Estimated by a model fitted to DFT

Compound	Space group	Case	Theory	Remark	Result
silicon	-	Ta_Si-Cl_i pair	ML-estimated HSE06	shallow levels aren't counted	thermodynamic charge transition level (+1/0) from the valence band 0.74 eV
monoclinic HfO2	-	La substituting for Hf as a nearest neighbour of an extra O atom between lattice sites	ML-HSE06	-	charge-conserving binding energy for La_Hf(0) + O_i(+2) → La_Hf–O_i(+2) 0.96 eV
4H-SiC	-	P on Si's site next to interstitial Cl	surrogate HSE06	-	binding energy of the complex formed via P_Si(+1) + Cl_i(-1) → P_Si–Cl_i(0) 0.67 eV
Ga2O3	C2/m	Br(i)^+3, β-phase	ML-estimated HSE06	-	kinetic barrier to long-range diffusion 0.78 eV
wurtzite AlN	-	Hf on Al's site next to interstitial Fe	surrogate HSE06	-	complex binding energy for total charge +1 0.51 eV
A-type La2O3	-	Ti_La substitutional defect paired with a single C atom replacing La at nearest-neighbour distance	ML-predicted HSE06	-	pair binding energy (C_La(-5) + Ti_La(0) → C_La–Ti_La(-5)) 0.76 eV
wurtzite GaN	P63mc	Mg_Ga substitution next to zirconium on the gallium site	ML-HSE06	-	equilibrium binding energy at the valence band's top 0.41 eV
α-quartz SiO2	-	Sb_Si-K_i complex	ML-HSE06	-	complex binding energy, Sb_Si(+1) + K_i(+1) → Sb_Si–K_i(+2) -0.99 eV
monoclinic ZrO2	-	interstitial C atom and Ba occupying one Zr site on neighbouring sites	ML-HSE06	-	binding energy associated with Ba_Zr(0) + C_i(+4) → Ba_Zr–C_i(+4) 0.56 eV
zinc-blende InP	-	Pt on interstitial sites, q = +1	ML-r2SCAN	-	migration barrier 0.68 eV
sapphire (Al2O3)	-	complex of substitutional Sn on the Al sublattice and a Sr atom occupying an Al site	ML-predicted HSE06	-	binding energy in the neutral charge state 5.43 eV
h-BN	P6_3/mmc, hexagonal	complex formed by a silicon atom occupying a boron lattice site and a vanadium interstitial	estimated hybrid DFT (HSE06)	shallow levels aren't counted	(+/0) CTL above the VBM 3.55 eV
bixbyite In2O3	-	complex of Y on the In site and an extra, interstitial Ni atom	ML-estimated HSE06	shallow levels aren't counted	CBM-referenced depth of ε(+1/0) 0.16 eV
LaAlO3	R-3c	Pd_i, q = +2, rhombohedral	estimated r2SCAN	-	migration enthalpy 2.38 eV
cubic Sc2O3	-	La_Sc-Fe_i pair	estimated HSE06	-	charge-neutral pair binding energy 0.32 eV
SiGe, ordered as zinc blende (the real alloy is random)	-	In on Si's site next to a vacancy of Ge	ML-predicted HSE06	-	binding energy (attraction positive) for In_Si(-1) + v_Ge(-1) → In_Si–v_Ge(-2) 1.06 eV
TiO2	-	Co on interstitial sites carrying total charge +1, anatase	ML-predicted r2SCAN	-	long-range migration barrier 0.72 eV
zinc-blende ZnS	F-43m	nearest-neighbour pair of the Nb_Zn substitutional defect and Mo substituting for Zn	estimated HSE06	-	energy lowering upon pairing, Mo_Zn(0) + Nb_Zn(+1) → Mo_Zn–Nb_Zn(+1) 0.26 eV
CdTe	F-43m	P migration by the interstitial mechanism, zinc-blende, charge 0	ML-estimated r2SCAN	-	migration energy 0.57 eV
germanium	-	0 state of interstitial Ta atoms	surrogate HSE06	-	hopping barrier for long-range diffusion 1.82 eV
zincite (ZnO)	-	nearest-neighbor pair of Li on the Zn site and substitutional Ca on the Zn sublattice	estimated HSE06	-	pair binding energy for a Fermi level at the conduction band's bottom 0.02 eV
HfZrO4	Pc	Ga occupying one Zr site as a nearest neighbour of substitutional Ti on the Hf site, an ordered alloy	ML-HSE06	-	binding energy (positive if they attract) (Ga_Zr(-1) + Ti_Hf(-2) → Ga_Zr–Ti_Hf(-3)) -0.14 eV
cubic Y2O3	Ia-3	niobium in place of one yttrium atom beside silver in place of one yttrium atom	surrogate HSE06	-	E_B (neutral) 5.99 eV
MgO	Fm-3m	Se migration by the vacancy mechanism, rock-salt, on O's site, paired with a vacancy of O, charge +2	surrogate r2SCAN	-	rate-limiting migration barrier 2.89 eV
BeO	-	mobile interstitial Sb, q = +1, wurtzite	ML-HSE06	-	hopping barrier for long-range diffusion 1.68 eV